According to ML-DFT-r2SCAN, orthorhombic Ba₂SrAl₉Pd₆ (Cmcm, No. 63) has an estimated band gap of 0.00 eV. According to ML-DFT-r2SCAN, orthorhombic DyNi₂Au₃ (Imm2, No. 44) (remark: 4f levels left out) has an estimated band gap of 0.00 eV.